Rough figures, taken from calculations and perturbed at random

Compound; Symmetry; Case; Theory; Remark; Result
monoclinic HfO₂; No. 14; Ta–Sr defect pair (TaHf–SrHf); approximate HSE06; the host may rearrange around Sr_Hf–Ta_Hf(+1); donor level (+/0) above E_v 0.42 eV
sapphire (Al₂O₃); -; Ti–Ca defect pair (TiAl–CaAl); approximate HSE06; -; double donor level (2+/+) above E_v 0.42 eV
HfZrO₄; No. 7; Ti–Mg defect pair (TiHf–MgHf), ordered alloy structure; approximate HSE06; "the host may rearrange around Mg_Hf–Ti_Hf(+2); the host may rearrange around Mg_Hf–Ti_Hf(+1)"; double donor level (2+/+) above E_v -0.09 eV
diamond cubic Si; Fd-3m; P on Si's site next to Zn on Si's site; approximate HSE06; -; acceptor level (0/-) above E_v 0.11 eV
AlN; -; H–Li defect pair (Hᵢ–Li_Al); approximate HSE06; -; transition level (-/3-) above E_v 4.63 eV
4H-SiC; -; F–B defect pair (Fᵢ–B_C); approximate HSE06; -; double donor level (2+/+) above E_v -0.16 eV